{"compound": "monoclinic Sn₃NiZn₂", "space_group": "No. 10", "method": "ML-r²SCAN", "plasma frequency [eV]": 6.21}
{"compound": "Sr2AlZn9InGa8", "space_group": "C2/m", "method": "ML-r²SCAN", "plasma frequency [eV]": 4.88}